Machine-learning estimates for possibly hypothetical materials:

Tl(OLi)3 [P212121]
functional: ML-r²SCAN
electron polaron binding: 105 meV